# Predictions of a model fitted to DFT for materials that may not exist (not calculations)

| Crystal | Functional | Remark | Rigid work of separation [J/m²] |
|---|---|---|---|
| crystalline IrV on amorphous Al2O3 with 4.5 O/nm² between them | ML-r2SCAN meta-GGA | a learned potential made the glass | 2.54 |